Surrogate-model predictions for real and hypothetical materials:

Crystal & Symmetry & Functional & Result \\
\hline
rhombohedral Dy2Al2Se & R-3m & ML-HSE & formation energy per atom -1.08 eV atom⁻¹ \\
rhombohedral LaAg3SnPd8Pt3 & R-3m & ML-r²SCAN & ω_p 3.31 eV \\